Formula; Symmetry; Theory; ħω_p (max) [eV]
Mg6ZrSc39VSb; R3m; ML-DFT-r2SCAN; 1.2
KNaHg8Sb2Te6; P2/m; ML-r²SCAN+rVV10; 0.8
Sr6Mg3V5Cu10Si4; P-6m2; ML-DFT-r2SCAN; 2.2
La4S2I3; P-3m1; ML-r²SCAN+rVV10; 3.1
SrAgTe2Au4; I-42m; ML-DFT-r2SCAN; 3.5
Cr3LaSb12; R-3; ML-DFT-r2SCAN; 1.8
Sc4AuSbO; Cmcm; ML-DFT-r2SCAN; 1.7
Mn2Pt3S6; R-3m; ML-DFT-r2SCAN; 2.5
ZrCoGa2; I4mm; ML-DFT-r2SCAN; 2.6
NiZnCa4; I4/mcm; ML-DFT-r2SCAN; 3.3
Ga2PtTe6; P-31m; ML-r²SCAN+rVV10; 3.7
Co2VTe4; C2/m; ML-DFT-r2SCAN; 2.5
Th2ZrS; R3m; ML-DFT-r2SCAN; 3.8
Fe2Pt2Zn; P4/mbm; ML-DFT-r2SCAN; 5.5
SbTaB4; Pbam; ML-DFT-r2SCAN; 4.7
Ta3Nb3Fe4Ge2B2; P2/m; ML-DFT-r2SCAN; 2.1
SrY2CoGa; Pmmm; ML-DFT-r2SCAN; 2.5
Ba5La3S8; R-3m; ML-r²SCAN+rVV10; 3.6
Zn8GaAl2; C2/m; ML-DFT-r2SCAN; 9.5
Cr2Co9Rh; P4/mmm; ML-DFT-r2SCAN; 4.6
Nb4SiBi2; I4/mcm; ML-DFT-r2SCAN; 3.7
CoHf2PdAl4; R-3m; ML-DFT-r2SCAN; 2.8
Rh4Ag5; P6_3/mmc; ML-DFT-r2SCAN; 5.1
TaAuS3; P2_1/m; ML-r²SCAN+rVV10; 0.9
Cu2PdTe6; P-31m; ML-r²SCAN+rVV10; 5.9
LaMg5Zn3Ge3; C2; ML-DFT-r2SCAN; 4.0
CaCo2GeN; Cmcm; ML-DFT-r2SCAN; 3.0
LaPt2Al3; Cmcm; ML-DFT-r2SCAN; 3.7
Ba3Ag3In8; C2/m; ML-DFT-r2SCAN; 3.7
Ti3Nb2Rh; Amm2; ML-DFT-r2SCAN; 3.7
ScGaRh2; P4/mmm; ML-DFT-r2SCAN; 3.5
CaBi2TaGa8; Cmmm; ML-DFT-r2SCAN; 4.7